Machine-learning estimates, not calculations

crystal, functional, remark, work of separation [J m-2]
Ba2Nb5O9 (001)/NbAu2 (11-20) stack, ML-r²SCAN+rVV10, -, 1.69
hexagonal NbN (10-11)/CdCN2 (11-20) stack, ML-r²SCAN+rVV10, this method failed a lab check: work of separation, 2.28
Nb (110)/RuP2 (010) stack, ML-r²SCAN+rVV10, this method failed a lab check: work of separation, 3.91
Pn-3m SiC2N4(110) on Fm-3m Li3Sb(110), ML-r²SCAN+rVV10, -, 1.11
F-43m SiGe(110) on Pnma Sb2Se3(101), ML-r²SCAN+rVV10, -, 0.86
Ti (0001)–Mo2C (101) (ζ-Fe2N structure) interface, ML-r²SCAN+rVV10, "this method has passed no lab check, and failed one on pairs that react", 5.15
LaCuO3 (01-12)/Nb3Sn (100) stack, ML-r²SCAN+rVV10, -, 7.17
Im-3m Li(110) on P2/c ScTaO4(010), ML-r²SCAN+rVV10, this method failed a lab check: work of separation, 1.24
NbGa3 (001)/Y3Ge5 (011) stack, ML-r²SCAN+rVV10, -, 2.16
P63/m Si3N4(0001) on P63/m Sr3GaN3(0001), ML-r²SCAN+rVV10, -, 3.15
Cr3C2 (100)/MnIr (101) stack, ML-r²SCAN+rVV10, -, 4.44
P4/nmm InBi(001) on P63/m Ti3Se4(10-10), ML-r²SCAN+rVV10, -, 0.82
Pd7Se2 (001)/LiTl (100) stack, ML-r²SCAN+rVV10, -, 2.25
Zr2Si (101)/CaCl2 (100) stack, ML-r²SCAN+rVV10, this method failed a lab check: work of separation, 0.78
tetragonal MoO2 (001)/Si2CN4 (100) stack, ML-r²SCAN+rVV10, this method failed a lab check: work of separation, 1.51
Cr3C2 (001)/NbPd3 (101) stack, ML-r²SCAN+rVV10, -, 4.73
P-3m1 MgI2(01-11) on P-421m BaTe3(001), ML-r²SCAN+rVV10, -, 0.26
YIr2 (110)/TaB (010) stack, ML-r²SCAN+rVV10, -, 5.34
Y6WO12 (11-20)/NdSe2 (100) stack, ML-r²SCAN+rVV10, -, 0.93
hexagonal NbN (10-10)/CuAu3 (110) stack, ML-r²SCAN+rVV10, -, 1.82
CoB (210)/SrTiO3 (100) stack, ML-r²SCAN+rVV10, this method failed a lab check: work of separation, 1.52
SrGa4 (103)/TaSb2 (20-1) stack, ML-r²SCAN+rVV10, -, 1.32
Ti2Se (110)/SrSn (111) stack, ML-r²SCAN+rVV10, -, 1.83
ErAs (100)/ScGe (001) stack, ML-r²SCAN+rVV10, -, 1.24